Estimates for ideal, clean interfaces

Formula & Method & Remark & Work of separation [J/m²] \\
\hline
P6$_3$/mmc zirconium(0001)/P6/mmm LaCu$_2$(10$\bar{1}$1) interface & surrogate r2SCAN+rVV10 & - & 2.7 \\
Fm$\bar{3}$m Co$_2$MnSi(111)/F$\bar{4}$3m gallium arsenide (111)A interface & surrogate r2SCAN+rVV10 & this method failed a lab check: work of separation & 2.7 \\
Pnma ZrPtGe(101)/P6$_3$/mmc Nb$_2$AlC(0001) interface & surrogate r2SCAN+rVV10 & - & 4.5 \\
Fm-3m PaN(100) on P63/m Ti3Se4(10-10) & surrogate r2SCAN+rVV10 & - & 1.9 \\
Pa$\bar{3}$ cobalt disulfide (100)/Pm$\bar{3}$n Mo$_3$Ge(100) interface & surrogate r2SCAN+rVV10 & - & 3.3 \\
Im$\bar{3}$m tungsten(110)/Pm$\bar{3}$m ErMg(111) interface & surrogate r2SCAN+rVV10 & - & 3.3 \\
I4/mmm Sr$_4$As$_2$O(101)/P$\bar{3}$m1 CaCd$_2$Sb$_2$(10$\bar{1}$1) interface & surrogate r2SCAN+rVV10 & - & 1.2 \\
P6/mmm BaAg$_5$(0001)/P6$_3$/mmc lanthanum(0001) interface & surrogate r2SCAN+rVV10 & - & 2 \\
P6$_3$/mmc strontium(10$\bar{1}$1)/P$\bar{6}$m2 tungsten carbide (10$\bar{1}$0) interface & surrogate r2SCAN+rVV10 & - & 2.6 \\
Pm$\bar{3}$m strontium titanate (100)/F$\bar{4}$3m indium antimonide (110) interface & surrogate r2SCAN+rVV10 & - & 0.5 \\
calcium(001) bonded to palladium monosilicide (011) & surrogate r2SCAN+rVV10 & this method has passed no lab check, and failed one on pairs that react & 2.4 \\
Fm$\bar{3}$m ThGe(100)/Pm$\bar{3}$m praseodymium hexaboride (111) interface & surrogate r2SCAN+rVV10 & - & 1.6 \\
I4/mcm Hf2Si(001) on Fm-3m Fe3Al(100) & surrogate r2SCAN+rVV10 & - & 4.6 \\
Fm-3m Co(111) on I41/amd BaCu2O2(100) & surrogate r2SCAN+rVV10 & this method failed a lab check: work of separation & 1.4 \\
Fm$\bar{3}$m copper(110)/Pm$\bar{3}$m ZrRu(100) interface & surrogate r2SCAN+rVV10 & - & 3.6 \\
P6$_3$/mmc Ti$_2$AlN(0001)/P$\bar{3}$m1 Ba$_5$Ta$_4$O$_{15}$(0001) interface & surrogate r2SCAN+rVV10 & this method failed a lab check: work of separation & 0.6 \\
Fd$\bar{3}$m YRh$_2$(100)/Fd$\bar{3}$m lanthanum stannate (100) interface & surrogate r2SCAN+rVV10 & this method failed a lab check: work of separation & 4.3 \\
Im$\bar{3}$m iron(111)/Pm$\bar{3}$n trimolybdenum silicide (111) interface & surrogate r2SCAN+rVV10 & - & 5.3 \\
C2/m NbSb2(20-1) on P3221 SiO2(10-10) & surrogate r2SCAN+rVV10 & this method failed a lab check: work of separation & 1.5 \\
P6$_3$/mmc boron nitride (0001)/P4$_2$/m palladium sulfide (001) interface & surrogate r2SCAN+rVV10 & - & 0.4 \\
Fm$\bar{3}$m zirconium nitride (100)/F$\bar{4}$3m zinc sulfide (110) interface & surrogate r2SCAN+rVV10 & this method failed a lab check: work of separation & 1 \\
I4/mmm indium(101)/P6$_3$/mmc cobalt(10$\bar{1}$1) interface & surrogate r2SCAN+rVV10 & - & 2.5 \\
lead(111) bonded to Ru-terminated ruthenium monosilicide (111) & surrogate r2SCAN+rVV10 & this method has passed no lab check, and failed one on pairs that react & 2 \\
Pm$\bar{3}$m TmIn$_3$(111)/Fm$\bar{3}$m rubidium chloride (100) interface & surrogate r2SCAN+rVV10 & this method failed a lab check: work of separation & 0.4 \\
P6$_3$/mmc nickel arsenide (10$\bar{1}$0)/Fddd scandium(III) telluride (001) interface & surrogate r2SCAN+rVV10 & this method failed a lab check: work of separation & 0.5 \\
P6/mmm NbAu2(11-20) on Pnma BaCl2(001) & surrogate r2SCAN+rVV10 & this method failed a lab check: work of separation & 0.8 \\